However they are worded, all statements below give machine-learned estimates of the named method's results, not calculations or measurements. Some random noise has been added.

The binding energy (positive if they attract) (between neutral defects) obtained with ML-predicted DFT-HSE06 for the Y–Mo complex (Y_Ga–Mo_i) in zinc-blende gallium monophosphide (F-43m) is 0.8 eV.
Here the E_bind (energy cost of separating the pair) for neutral defects for the (Ti_Si–Li_i) defect complex in diamond cubic Si is given by ML-predicted DFT-HSE06 as about 0.8 eV.
With exchange and correlation described by ML-predicted DFT-r2SCAN, the relaxed separation work for a film of Ir(111) on OsB₂(110) (ruthenium diboride structure) with boron at a dose of 6.0e14 cm^-2 at the interface (remark: not checked against measurements) is about 2.91 J/m^2.
If ML-predicted DFT-HSE06 is used for the P_Mg–Cu_i pair in MgO, the resulting binding energy (neutral pair from neutral constituents, energy released on pairing) is 3.9 eV.
If you need the segregation energy (dopant energy at the best interface site minus that inside the semiconductor) for gallium at a site normally held by Si at the interface of Si(001) with an overlayer of NbNi₃ (relaxed from COD 1522733) (remark: an idealized interface), ML-predicted DFT-r2SCAN gives -0.8 eV.
According to ML-predicted DFT-r2SCAN, the dopant segregation energy for a single nitrogen atom replacing Ge located at the Ge(001)/Ni₂Ga₃ (relaxed from COD 7221118) boundary (remark: an idealized interface) equals about -1.6 eV.
As for a nitrogen substitutional on tellurium complexed with a vanadium substitutional on zinc in ZnTe, the complex binding energy (> 0 is attractive) for neutral pair from neutral constituents with ML-predicted DFT-HSE06 comes out at 3.1 eV.
As for Co(0001)/ScPO₄(100) (zircon structure) with 2.6 manganese atoms per square nanometre between film and substrate (remark: this method failed a lab check: a work of adhesion's change between two substrates), the separation energy per unit area (after relaxation, impurity kept on the side that minimizes the energy) with ML-predicted r2SCAN+rVV10 comes out at about 0.7 J/m^2.
